Estimates, from a fitted model

# ML-estimated melting temperature [K]; ML-estimated characteristic Debye temperature [kelvins]; ML-estimated room-temperature thermal conductivity [W/(m K)]; ML-estimated volume per atom [Å³]; ML-estimated energy of formation [eV/atom]
Er26Ru8Ge9: 1598 226 1.1 22.8 -0.73
RuPd3: 1680 352 63 14.37 0.07
GaEu2IN2: 1465 240 2.7 22.0 -1.22
BiRb3Br6 [Fm-3m]: 844 118 0.38 39.5 -1.49
Hf5Si3: 2824 354 18 18.22 -0.85
Ba2MgLa2O6: 2033 356 1.9 16.26 -3.35
Ti3SnH3 [Pm-3n]: 1280 441 6.3 11.48 -0.46
Ni3Ge5: 1027 343 32 14.57 -0.24
Co4AlBe2Ti: 1744 634 49 10.73 -0.41
MnSi3CoO8: 1409 528 2.8 11.89 -2.70
CdTl6Se4: 821 116 0.35 29.0 -0.40
BiH3: 322 147 4.1 16.32 0.28
As2Rh3Se2: 1259 282 5.7 17.03 -0.50
La26H9Ru8: 1071 176 2.9 25.5 -0.42
SrBa2BrN3: 1200 216 1.3 24.0 -1.21
GaBe: 850 485 59 12.66 -0.01
Ta6H4O4: 1541 375 22 10.00 -1.23
Tl9BiS6: 761 117 0.42 27.7 -0.35
Y6SrSe10: 1788 251 1.4 25.8 -2.15
Te0.91Se0.09: 665 152 1.2 32.8 -0.02
V2Y3LaO11: 1957 427 3.4 13.72 -3.41
SnGa2BaTe6: 1005 164 0.55 34.3 -0.70
BaBi2(SiO4)2: 1463 337 1.4 14.85 -2.49
Sn4Tl2AlBr10Cl3: 496 120 0.32 32.2 -1.02
Mg4Ge5 [P-4c2]: 881 308 7.1 20.6 -0.19
Ce2PCl3 [Ibam]: 1426 241 1.3 26.6 -2.39
Ti2Zr: 1720 305 16 19.58 -0.04
Y5Si4: 1947 366 2.2 23.2 -0.85
K11TeAu3Br24: 641 129 0.43 33.7 -1.24
FeIF: 1015 194 2.1 21.9 -1.40
Cr2Ta2Te13: 1125 161 3.0 28.1 -0.29
Ti0.9V0.1O2 [C2/m]: 1946 678 4.2 10.85 -3.19